{"formula": "Sr2AlO3Br", "sg": "P21/c", "xc": "ML-r2SCAN", "elastic constant (C11) [GPa]": 99}
{"formula": "Al3Ga8Fe2Cu15Ag2", "sg": "I4/mmm", "xc": "ML-r2SCAN", "elastic constant (C11) [GPa]": 206}
{"formula": "Sc4TiZr3O8", "sg": "R-3m", "xc": "ML-r2SCAN", "elastic constant (C11) [GPa]": 336}
{"formula": "Ba2PdCuBi2", "sg": "P-6m2", "xc": "ML-r²SCAN+rVV10", "elastic constant (C11) [GPa]": 95}